Surrogate-model predictions for real and hypothetical materials

ML-HSE06 hybrid DFT run on non-crystalline Ta17.2Al12Si3.2O67.5 (remark: a learned potential made the glass) finished: predicted E_g including tail states = 4.82 eV
ML-HSE06 hybrid DFT run on non-crystalline Si27Sr6.8Ti1.8O64.4 (remark: a learned potential made the glass) finished: predicted E_g including tail states = 4.77 eV
ML-HSE06 hybrid DFT run on non-crystalline GeSiTeSe (atomic ratio Ge:Si:Te:Se = 20:11:18:51) (remark: a learned potential made the glass) finished: predicted band gap (tail states excluded) = 1.97 eV
ML-HSE06 hybrid DFT run on non-crystalline Ge22.9Al12.6La3.9O40.6N20 (remark: a learned potential made the glass) finished: predicted E_g including tail states = 3.85 eV
ML-r2SCAN meta-GGA run on non-crystalline Si17.5Sc16.1Al2.9O63.5 (remark: a learned potential made the glass) finished: predicted E_g including tail states = 4.30 eV
ML-HSE06 hybrid DFT run on non-crystalline GeAsSbTeSe (atomic ratio Ge:As:Sb:Te:Se = 6:36:11:16:31) (remark: a learned potential made the glass) finished: predicted band gap (tail states excluded) = 1.74 eV
ML-r²SCAN+D3 run on non-crystalline GaGeSbS (atomic ratio Ga:Ge:Sb:S = 13:3:16:68) (remark: a learned potential made the glass) finished: predicted band gap (tail states excluded) = 1.64 eV
ML-HSE06 hybrid DFT run on non-crystalline Si22.7Al15.8O46.8N14.8 (remark: a learned potential made the glass) finished: predicted E_g including tail states = 4.68 eV
ML-HSE06 hybrid DFT run on non-crystalline Si31.4Sc2.4O66.3 (remark: a learned potential made the glass) finished: predicted E_g including tail states = 6.24 eV
ML-r²SCAN+D3 run on non-crystalline MgAsS (atomic ratio Mg:As:S = 15:44:41) (remark: a learned potential made the glass) finished: predicted band gap (tail states excluded) = 1.88 eV
ML-HSE06 hybrid DFT run on non-crystalline Si18.3La16.8Ti3.1O49.4N12.4 (remark: a learned potential made the glass) finished: predicted E_g including tail states = 3.96 eV
ML-r2SCAN meta-GGA run on amorphous Si87La10Mg3 oxynitride with 24% N (remark: a learned potential made the glass) finished: predicted E_g including tail states = 3.49 eV
ML-r2SCAN meta-GGA run on non-crystalline Si23.8La5.4Ta4.4O66.5 (remark: a learned potential made the glass) finished: predicted E_g including tail states = 4.20 eV
ML-HSE06 hybrid DFT run on non-crystalline GaGeTeSe (atomic ratio Ga:Ge:Te:Se = 21:26:23:30) (remark: a learned potential made the glass) finished: predicted band gap (tail states excluded) = 1.78 eV
ML-HSE06 hybrid DFT run on non-crystalline GeS (atomic ratio Ge:S = 8:92) (remark: a learned potential made the glass) finished: predicted band gap (tail states excluded) = 3.28 eV
ML-r2SCAN meta-GGA run on non-crystalline Si18.5Al13.1Y4.7O63.7 (remark: a learned potential made the glass) finished: predicted E_g including tail states = 4.60 eV
ML-r2SCAN meta-GGA run on non-crystalline Mg25.2Al19.8O55 (remark: a learned potential made the glass) finished: predicted E_g including tail states = 3.60 eV
ML-r²SCAN+D3 run on non-crystalline Se4S (remark: a learned potential made the glass) finished: predicted band gap (tail states excluded) = 1.75 eV
ML-r²SCAN+D3 run on non-crystalline SbTeS (atomic ratio Sb:Te:S = 12:26:62) (remark: a learned potential made the glass) finished: predicted band gap (tail states excluded) = 1.27 eV
ML-r²SCAN+D3 run on non-crystalline GeSiSe (atomic ratio Ge:Si:Se = 35:15:50) (remark: a learned potential made the glass) finished: predicted band gap (tail states excluded) = 1.57 eV
ML-r²SCAN+D3 run on non-crystalline GeAsSeS (atomic ratio Ge:As:Se:S = 26:20:4:50) (remark: a learned potential made the glass) finished: predicted band gap (tail states excluded) = 1.93 eV
ML-HSE06 hybrid DFT run on non-crystalline SiS (atomic ratio Si:S = 9:91) (remark: a learned potential made the glass) finished: predicted band gap (tail states excluded) = 3.41 eV
ML-r²SCAN+D3 run on non-crystalline GeSiTeSe (atomic ratio Ge:Si:Te:Se = 7:27:27:39) (remark: a learned potential made the glass) finished: predicted band gap (tail states excluded) = 1.68 eV
ML-r2SCAN meta-GGA run on non-crystalline Si21.9Mg15.4Ti1.2O61.5 (remark: a learned potential made the glass) finished: predicted E_g including tail states = 3.53 eV